These calculated values have been blurred a little, so none is exact.

Next is a native N interstitial complexed with a H interstitial defect in wurtzite AlN (remark: H_i–N_i(-4) may not be converged), where approximate HSE06 puts the complex binding energy (positive if bound) for Fermi level at the conduction band minimum at about -0.52 eV.
Our approximate PBE0 estimate of the complex binding energy (positive if bound) for Y_Zr^{0} + V_O^{2+} ⇌ (Y_Zr–V_O)^{2+} for an O vacancy complexed with an Y-for-Zr substitution in ordered Hf0.5Zr0.5O2 (Pc, no. 7, ordered arrangement of the alloy atoms) is about 0.29 eV.
The approximate HSE06 functional places the interface segregation energy with respect to a bulk-like site in In0.5Ga0.5As for the In0.5Al0.5As/In0.5Ga0.5As(001) heterojunction with an interfacial Sb_As defect (2D concentration of 1.44×10¹⁴ atoms per cm²) at about -0.01 eV.
Density functional theory with approximate r²SCAN puts the Gibbs energy of GB segregation for Be in Ta at 650 K at -2.85 eV.
If you need the solute segregation energy ΔE_seg referenced to a bulk-like site in Ge for Al_Ge at the GaAs/Ge(001) heterointerface (2D concentration of 0.78×10¹⁴ atoms per cm²), approximate r²SCAN gives -0.62 eV.
Evaluating the complex binding energy (positive if bound) for Be_Ga^{-} + Be_Ga^{0} ⇌ (Be_Ga–Be_Ga)^{-} for a Be-for-Ga substitution complexed with a Be-for-Ga substitution in β-Ga2O3 (C2/m, no. 12) with approximate HSE06 gives about 0.15 eV.
Approximate HSE06 puts the (−/2−) double acceptor level above the valence band for substitutional Ga complexed with substitutional Au in diamond cubic Si (Fd-3m, no. 227) at about 0.85 eV.
Modelling vacancy-assisted diffusion of substitutional Mo on Al sites in fcc Al with approximate r²SCAN, one finds that the formation energy ΔE_f per vacancy is 0.56 eV.
The predicted conduction band offset of AlAs with respect to Al2O3 for an AlAs(100) (F-43m)/Al2O3(100) (C2/m) heterostructure, using approximate r2SCAN+rVV10 with HSE06 band edges, is -1.07 eV.
As for boron substituted for aluminum or gallium at the interface between AlN and the GaN(0001) substrate (2D concentration of 2.85×10¹⁴ atoms per cm²), the interface segregation energy with respect to a bulk-like site in GaN with approximate r²SCAN comes out at -0.06 eV.
In this work, the upper bound on the 3D migration barrier for Sn hopping between interstitial positions in hexagonal La2O3 (q = +4) at the approximate r²SCAN level is 3.0 eV.
Note that the approximate r²SCAN formation energy ΔE_f per vacancy for vacancy-assisted diffusion of substitutional Ti on Ru sites in hcp Ru is about 2.61 eV.
In the case of sample 14 of Si0.5Ge0.5 contacted by amorphous Ti0.50(Si,Ge)0.50 with the Si atom at site 1 of plane 4 (adjacent to 2 Ge and 2 Si) replaced by Ga, the electron SBH shift from approximate r2SCAN (VASP, unrelaxed, k points: 8) is 0.74 eV.
For a Ge-for-Zr substitution complexed with an Al-for-Zr substitution in m-ZrO2, the approximate PBE0 complex binding energy (positive if bound) for Al_Zr^{-} + Ge_Zr^{2-} ⇌ (Al_Zr–Ge_Zr)^{3-} is about 0.05 eV.
For the formation energy ΔE_f per vacancy of vacancy-assisted diffusion of substitutional Ge on Ti sites in hcp Ti, approximate r²SCAN yields about 2.34 eV.
According to approximate HSE06, the complex binding energy (positive if bound) for neutral pair from neutral constituents for an arsenic–aluminum divacancy in zinc blende AlAs (F-43m, no. 216) (remark: v_Al can rearrange into a lower defect) equals about 3.0 eV.
